Neural-network predictions for real and hypothetical materials (not first-principles results)

## Y6SnW2Te3 (space group C2/m, no. 12)
ML-r²SCAN+rVV10 results
shear modulus: 39.1 GPa

## CaNbO2N (space group P-1, no. 2)
ML-DFT-r2SCAN results
shear modulus: 68 GPa

## Ba4GaTa3 (space group Pmmm, no. 47)
ML-DFT-r2SCAN results
shear modulus: 11.4 GPa

## CaNb5Tb4 (space group P4/mmm, no. 123)
ML-DFT-r2SCAN results
shear modulus: 27.3 GPa

## ScPd5S (space group P4/mmm, no. 123)
ML-r²SCAN+rVV10 results
shear modulus: 48.7 GPa

## GaCrO4 (space group Cmmm)
ML-r²SCAN+U results
shear modulus: 112 GPa

## C10H10CaO8S2 (space group P-1)
ML-r²SCAN+rVV10 results
shear modulus: 10.5 GPa

## La2Co4Ga3Ge (space group P-4m2, no. 115)
ML-DFT-r2SCAN results
shear modulus: 39.3 GPa